Estimated by a model fitted to DFT

cubic ceria, pair made of an Y substitutional on Ce and a Ce monovacancy | surrogate HSE06 (remark: shallow levels aren't counted) | E(3-/5-) - E$_{VBM}$: 1.82 eV
WS2 (space group P63/mmc), Hf migration by the interstitial mechanism, bulk 2H, charge +4 | ML-estimated r2SCAN | migration barrier: 1.63 eV
α-Al2O3 (space group R-3c), Li on Al's site next to Mg on Al's site | ML-HSE06 | association energy for E$_{F}$ at midgap (positive if bound): -0.99 eV
cubic gallium arsenide, pair made of a Cl substitutional on As and a S substitutional on As | ML-estimated HSE06 (remark: shallow levels aren't counted) | E(3+/1+) - E$_{VBM}$: 0.61 eV
zinc-blende cadmium telluride, pair made of a Si substitutional on Cd and the N interstitial | ML-estimated HSE06 | association energy for Si$_{\mathrm{Cd}}^{••}$ + N$_{\mathrm{i}}$′ -> (Si$_{\mathrm{Cd}}$-N$_{\mathrm{i}}$)$^{•}$ (positive if bound): 1.31 eV
4H-silicon carbide, pair made of a B substitutional on C and a Cd substitutional on Si | surrogate HSE06 (remark: shallow levels aren't counted) | E(1+/0) - E$_{VBM}$: 0.26 eV
diamond cubic Si (space group Fd-3m), Ga on Si's site next to Se on Si's site | surrogate HSE06 (remark: shallow levels aren't counted) | E(1+/0) - E$_{VBM}$: 0.97 eV
MgO (space group Fm-3m), Al on Mg's site next to P on Mg's site | estimated HSE06 | association energy for Al$_{\mathrm{Mg}}^{•}$ + P$_{\mathrm{Mg}}$′′ + 2 e⁻ -> (Al$_{\mathrm{Mg}}$-P$_{\mathrm{Mg}}$)′′′ (positive if bound): 1.95 eV
wurtzite GaN (space group P63mc), Y on Ga's site next to a vacancy of Ga | ML-HSE06 (remark: shallow levels aren't counted) | E$_{CBM}$ - E(1+/0): 2.58 eV
wurtzite zinc oxide, pair made of an As substitutional on Zn and the C interstitial | ML-HSE06 | association energy for neutral defects (positive if bound): 1.19 eV
hexagonal boron nitride, pair made of a C substitutional on B and a Nb substitutional on B | surrogate HSE06 | association energy for C$_{\mathrm{B}}^{×}$ + Nb$_{\mathrm{B}}$′ -> (C$_{\mathrm{B}}$-Nb$_{\mathrm{B}}$)′ (positive if bound): 1.35 eV
WSe2 (space group P63/mmc), Fe migration by the interstitial mechanism, bulk 2H, charge 0 | surrogate r2SCAN | migration barrier: 0.84 eV